Surrogate-model predictions for materials that may not exist:

According to ML-r2SCAN+rVV10, SrBi18 (P-62m) has a shear modulus of 11.1 GPa.